ML-r2SCAN meta-GGA gives a (010)-oriented surface of ZrMnAs2 (#71) a specific surface energy of 0.84 J m-2.
ML-r2SCAN+rVV10 gives the (001) surface of SbRhS3 (Pnma) (from the bulk band edges) a valence band maximum below the vacuum level of 5.22 eV.
an ML model of the study of a defect (r2SCAN, against HSE06's band edges, with one trapped carrier's self-interaction removed) gives interstitial H in LiWO3 (P-1) (remark: further charges may be stable) a defect formation energy (DFE) with E_F at the center of the band gap, under defect-favoring growth conditions of 0.99 eV.
ML-r2SCAN meta-GGA predicts that a (10-10)-oriented surface of LaMgFe (#189) has a specific surface energy of 0.89 J m-2.
ML-r2SCAN meta-GGA gives a (100)-oriented surface of Y3CoAg (#2) a specific surface energy of 0.95 J m-2.
ML-r2SCAN on a learned potential's paths gives sulfur diffusion via vacancies in Y4Sc3S6 (#164) (path: the easiest) an E_mig of 2.49 eV.
an ML model of a dielectric-dependent hybrid with spin–orbit coupling predicts that the junction between YScO3 and NaNbO3 on La0.5Y0.5Al0.5Sc0.5O3(001) (remark: this method failed a lab check) has a conduction-band edge of NaNbO3 above that of YScO3 of -3.40 eV.
ML-r2SCAN+rVV10 predicts that amorphous Se0.7As0.14Sn0.1Nb0.06 (remark: a learned potential made the glass) has a ρ of 4.62 g/cm³.
ML-r2SCAN meta-GGA predicts that Hf4CN3 (P-3m1) has a bulk elastic modulus of 266 GPa.
ML-r2SCAN+rVV10 gives MgNb2Al2O9 (#6) (T = 300 K) a k_L (no isotope scattering) of 6.8 W/(m K).
ML-r2SCAN meta-GGA gives Pd3CuP2 (P4/mmm) an estimated band gap of 0.00 eV.
ML-r2SCAN with hybrid band edges predicts that a GaN channel with an a-Nb0.7Ti0.3O2.35 dielectric (remark: a learned potential made the glass; this method failed a lab check) has a conduction-band edge of Nb0.7Ti0.3O2.35 above that of GaN of 0.75 eV.